Sn5GeSe4O15 [Cmm2], O monovacancy (VO) | ML-DD-RSH-CAM (remark: further charges may be stable) | (+1/0) donor level above the valence band: 2.0 eV
copper containing dissolved gold at 900 kelvin | ML-r²SCAN | ΔG_seg at grain boundaries: -0.3 eV
MnZnO2Br [C2/m] | ML-r2SCAN+U | electron effective mass: 1.6 m₀
Pt3Sn(111) on a ZnGa2O4(001) substrate | ML-r2SCAN+rVV10 (remark: this method failed a lab check) | ideal work of separation: 1.2 J m⁻²
Se-As-Hf glass (16 at.% As and 9 at.% Hf, balance Se) | ML-r²SCAN (remark: a learned potential made the glass) | zero-frequency dielectric constant: 11
LiMgCdAl2PTe4 [P21] | ML-r²SCAN | modulus of elasticity in shear: 18 GPa
ordered Ga0.5Al0.5As [I-42d], substitutional Si impurity at the Ga site (SiGa), in the growth that favours it most | ML-r2SCAN with HSE06 band edges (remark: further charges may be stable) | energy of defect formation with the Fermi level at the gap centre: 0.5 eV
Ba3Ti–a-Al2O3 interface, with 7 O/nm² at the interface | ML-r²SCAN (remark: a learned potential made the glass) | unrelaxed work of adhesion: 2.3 J m⁻²
CoTi2EuNO4(111) slab [F-43m] | ML-r²SCAN | γ_surf: 1.2 J m⁻²
AuCu–a-HfO2 interface, with 7 O/nm² at the interface | ML-r²SCAN (remark: a learned potential made the glass) | unrelaxed work of adhesion: 3.0 J m⁻²
P42/mnm MgF2(110) on P-6m2 InSe(0001) | ML-r2SCAN+rVV10 with HSE06 band edges | valence band offset ΔEv (positive if lower in InSe): -5.7 eV
Bi [R-3m], dilute As solute | ML-r2SCAN+rVV10 | heat of solution with respect to the pure elemental solute: 0.3 eV